# Approximate values from a learned model for possibly hypothetical materials (not simulated directly)

ML-r2SCAN meta-GGA run on Fr4Rb2Ac3F15 [No. 63] finished: electron effective mass = 0.50 m_e